Q: What does ML-DFT-r2SCAN give for a (110) slab of europium boride Eu$_5$B$_3$ (I4/mcm, No. 140)?
A: The work function is 2.46 eV.

Q: What does ML-DFT-r2SCAN give for a (100) slab of praseodymium iron ruthenium silicide Pr$_2$FeRuSi$_2$ (P$\bar{4}$m2, No. 115)?
A: The surface energy is 1.41 J/m².

Task: estimate the ML-DFT-r2SCAN result for BaYAuSi3 (Fmmm).
Answer: energy of formation -0.72 eV per atom

Task: estimate the ML-HSE06 on a learned potential's paths result for Al hopping between interstitial positions in ordered Ga$_{0.75}$Al$_{0.25}$Sb (Pbca, No. 61) (ion charge: 3, path: the easiest).
Answer: migration barrier 0.68 eV

Q: What does ML-DFT-r2SCAN give for C$_{10}$H$_9$ClN$_2$O$_4$ (Pc, No. 7)?
A: The electronic permittivity by r2SCAN is 2.99.

Q: What does ML-DFT-r2SCAN give for the zirconium tin oxide Zr$_3$SnO$_8$ (P1, No. 1)?
A: The shear modulus is 83 GPa.

Task: estimate the ML-r2SCAN+U result for CsCo$_3$(SeO$_3$)$_2$F$_6$ (P$\bar{3}$m1, No. 164).
Answer: hole mass 18.9 m_e

Task: estimate the ML-r2SCAN+rVV10 with HSE06 band edges result for NbC(100)/ZrSe$_3$ monolayer (remark: this method failed a lab check).
Answer: electron barrier 0.39 eV

Task: estimate the ML-DFT-HSE06 result for the francium copper antimonide Fr$_5$CuSb$_2$ (R$\bar{3}$m, No. 166).
Answer: electronic permittivity 6.46

Task: estimate the ML-DFT-r2SCAN result for YTi3Be2 (P6/mmm).
Answer: shear modulus 54 GPa

Q: What does ML-DFT-r2SCAN give for a V$_3$Nb electrode on amorphous SiO$_2$ (remark: a learned potential made the glass; this method failed a lab check)?
A: The effective work function is 3.93 eV.

Task: estimate the ML-DFT-r2SCAN result for Ba$_2$Pt$_6$BP (R$\bar{3}$m, No. 166).
Answer: shear modulus 33.1 GPa